Machine-learning estimates, not calculations

According to ML-HSE06, Ge on B's site next to interstitial vanadium (V, which isn't a vacancy) in h-BN (P63/mmc) (remark: shallow levels aren't counted) has a (3+/2+) defect level above the top of the valence band of 0.93 eV. At the ML-HSE06 level, Na_Hf-Ba_Hf in monoclinic hafnium(IV) oxide (P2_1/c, No. 14) shows a pairing energy (> 0 is attractive) for Ba_Hf[2-] + Na_Hf[3-] -> (Ba_Hf-Na_Hf)[5-] of -0.73 eV.